ML estimates for materials that may not exist (not first-principles results):

[an ML model of a dielectric-dependent hybrid + spin-orbit coupling] β-Ga0.5Al1.5O3/β-Al0.5In0.25Ga1.25O3, strained to β-LuScO3 (−201) (remark: this method failed a lab check): barrier height for electrons going from the first layer to the second layer = -0.95 eV
[ML-DFT (r2SCAN)] C8H3BrO4Zn (P21/c, #14): static relative permittivity = 4.38
[ML-DFT (r2SCAN)] ZnSr2N2 (I4/mmm, #139), (2 1 1)-oriented surface, from the bulk band edges: ionisation energy = 2.45 eV
[ML-r2SCAN+rVV10 with HSE06 band edges] tetragonal AgAlSe2(101)/β-TeO3(12-32) interface: barrier height for holes going from the film to the substrate = 2.61 eV
[ML-DFT (r2SCAN)] Nd4SiGeSe2O8 (Pbcm, #57), at 300 K: κ_lat without phonon-isotope scattering = 2.02 W m-1 K-1
[an ML model of a learned potential] amorphous germanium-silicon-selenium (18 at.% Ge, 15 at.% Si and 67 at.% Se): density = 3.49 g/cm^3
[ML-DFT (r2SCAN)] RuPtSrKO6 (P21/m, #11): static relative permittivity = 17.6
[ML-r2SCAN+rVV10] lithium tetrachloroaluminate (LiAlCl4) (I-4, #82), (1 0 0)-oriented surface: ionisation energy = 8.40 eV